# ML estimates for possibly hypothetical materials (not calculations)

## As6In3Ni2O24Te in R3
ML-HSE06 results
predicted band gap: 0.74 eV